Estimates, from a fitted model

Columns: ML-estimated mean atomic volume [Å³/atom]; ML-estimated bulk modulus [GPa]
LiNi3H6S8O24 is 11.77 33.6
HHf2(PO4)3 is 13.17 82
SnZr0.6Ti0.4Se3 is 25.1 32.1
Mn0.7Mg3.3 is 20.9 46.1
Mn4O3Cl9 is 20.0 21.3
Ca2H3Br is 15.45 40.3
RbZn3H12N2 is 11.90 14.2
V5Ni2N6O24 is 12.93 35.1
FeSn1.8In1.2C8Se7N5 is 24.4 13.1
LiBH8C4O4 is 8.83 17.3
Hg2B12H12 is 11.39 14.1
Ti0.9Rh0.1S is 15.79 119
Tb9Te5O5 is 22.0 82
LuY3 is 32.1 42.4
V3Li is 14.20 110
OPdSb is 15.85 125